# Output of a DFT surrogate for known or invented materials

[ML-DFT-r2SCAN] Hf2PbO6 (P-1), (001) surface: surface formation energy = 1.09 J/m^2
[ML-DFT-r2SCAN] InGe3N3 (P21/m), (12-2) surface: surface formation energy = 0.57 J/m^2
[ML-DFT-r2SCAN] Sc3TiO6 (R3), (10-17) surface: surface formation energy = 1.41 J/m^2
[ML-DFT-r2SCAN] Zr3NbP8 (Pm), (001) surface: surface formation energy = 1.21 J/m^2